# Learned estimates of DFT results

triclinic Ca₂B₈O₁₃(OH)₂ (space group No. 2) by ML-HSE06 hybrid DFT → predicted band gap E_g 7.5 eV
trigonal Hf₃Au (0001) surface (space group No. 165) by ML-r2SCAN meta-GGA → E_vac − E_F 4.0 eV
tetragonal Cu₂SBr (space group No. 122) by ML-GGA-PBEsol → formation energy -0.2 eV per atom
BaLaAgSe2O (space group Cmcm) by ML-r2SCAN and r2SCAN+rVV10 → ion-clamped dielectric constant 6.1
In0.25Al0.75As/GaAs0.875Sb0.125 on InP(001) by ML-HSE06 + spin-orbit coupling (remark: this method failed a lab check) → conduction band offset ΔE_c (positive if lower in the first layer) -0.6 eV
CaHfO3/SrZrO3 on SrHf0.5Sn0.5O3(001) by an ML model of a dielectric-dependent hybrid + spin-orbit coupling (remark: this method failed a lab check) → valence band offset ΔE_v (positive if lower in the second layer) 0.1 eV
CaRhAlSi2 (space group I-4m2) by ML-r2SCAN meta-GGA → Drude plasma frequency 4.0 eV
monoclinic Zr₂CuSi (010) surface (space group No. 12) by ML-r2SCAN meta-GGA → surface energy per unit area 2.0 J/m²
Cs2Zn3Sn2 (space group R-3m), (10-11) surface by ML-r2SCAN meta-GGA → surface energy per unit area 0.3 J/m²
orthorhombic CaPt₃O₆ (space group No. 65), evaluated at temperature T = 300 K by ML-r2SCAN meta-GGA → κ_L (isotopically pure) 46 W/(m K)
triclinic V₇(BO₃)₈ (space group No. 1) by ML-r2SCAN meta-GGA → predicted band gap E_g 0.1 eV
amorphous Al60P25N15 oxide by ML-r2SCAN+rVV10 (remark: a learned potential made the glass) → formation energy per atom (E_form) -2.8 eV per atom